# Values estimated by a neural network for materials that may not exist (not first-principles results)

Calculations on CsTlPbCl4 (P21/m) with ML-HSE06 yield a predicted band-gap energy of 4.20 eV.